* double perovskite Ca₂ScNbO₆: ML-r2SCAN (remark: without LO-TO splitting) highest optical phonon frequency at Γ 797 cm⁻¹
* CeSc₂IrO₈ (Cmmm): ML-r2SCAN (remark: without LO-TO splitting) highest optical phonon frequency at Γ 769 cm⁻¹